CaO₆Ta₂ (Pbcn, no. 60) | ML-r²SCAN | widest phonon gap 16 cm-1
HgLa₂MnO₆ (R-3, no. 148) | ML-r²SCAN+U | widest phonon gap 18 cm-1
SnTiO4 (P21212) | ML-r²SCAN | widest phonon gap 8 cm-1
B₅F₃O₇Sr (Cmc2₁, no. 36) | ML-r²SCAN | widest phonon gap 66 cm-1
Bi₂O₆ZnZr (Pc, no. 7) | ML-r²SCAN | widest phonon gap 13 cm-1
Ga₃O₁₂Ru₂V₃ (R-3m, no. 166) | ML-r²SCAN | widest phonon gap 8 cm-1
La₂Mo₂O₇ (I4₁/a, no. 88) | ML-r²SCAN+U | widest phonon gap 33 cm-1
AlOTi₃ (Cmcm, no. 63) | ML-r²SCAN | widest phonon gap 41 cm-1
CdMgSe₂ (R3m, no. 160) | ML-r²SCAN+rVV10 | widest phonon gap 57 cm-1
Cd₂Cl₆Mg (P2₁, no. 4) | ML-r²SCAN+U | widest phonon gap 16 cm-1
BaEu2B2Te3N4O18 (P1) | ML-r²SCAN | widest phonon gap 290 cm-1
OTi₃V (Cmcm, no. 63) | ML-r²SCAN | widest phonon gap 61 cm-1
Ga₈N₄OTa₆ (I4/mmm, no. 139) | ML-r²SCAN | widest phonon gap 175 cm-1
Dy₂S₂Te (Immm, no. 71) | ML-r²SCAN | widest phonon gap 26 cm-1
Fr₂PtS₂ (Immm, no. 71) | ML-r²SCAN+rVV10 | widest phonon gap 92 cm-1
As₂Nb₃S₆ (P6₃/mcm, no. 193) | ML-r²SCAN | widest phonon gap 17 cm-1
HO₅Rb₅Si (C2/m, no. 12) | ML-r²SCAN | widest phonon gap 2498 cm-1
Ba₉Mn₃N₁₃Th₃ (Pca2₁, no. 29) | ML-r²SCAN | widest phonon gap 65 cm-1
MnNiO₆Te (P4₂nm, no. 102) | ML-r²SCAN+U | widest phonon gap 55 cm-1
Al₅InS₆Se₂Sr (P-1, no. 2) | ML-r²SCAN | widest phonon gap 36 cm-1
GaIrO4 (C2/c) | ML-r²SCAN | widest phonon gap 28 cm-1
Au₃K₂P₂Rb (R-3m, no. 166) | ML-r²SCAN+rVV10 | widest phonon gap 96 cm-1
Be₂CuGaS₄ (I-42m, no. 121) | ML-r²SCAN | widest phonon gap 61 cm-1
AgB₃O₈Sr₂ (R3m, no. 160) | ML-r²SCAN | widest phonon gap 180 cm-1
LaScSn (I4/mmm) | ML-r²SCAN+rVV10 | widest phonon gap 4 cm-1
Ca₄CoCu₂Mo₂O₁₄ (P-1, no. 2) | ML-r²SCAN+U | widest phonon gap 35 cm-1
SrCdZnP2 (C2/m) | ML-r²SCAN | widest phonon gap 18 cm-1
GeMgNa₂Se₄ (I-4, no. 82) | ML-r²SCAN+rVV10 | widest phonon gap 35 cm-1
Fe₂RaSe₃ (Pm, no. 6) | ML-r²SCAN+rVV10 | widest phonon gap 24 cm-1
GaO₄ScSr (Pa-3, no. 205) | ML-r²SCAN | widest phonon gap 56 cm-1
P₂SiZn (P-4m2, no. 115) | ML-r²SCAN | widest phonon gap 39 cm-1
La6Ni6N17 (Cm) | ML-r²SCAN | widest phonon gap 741 cm-1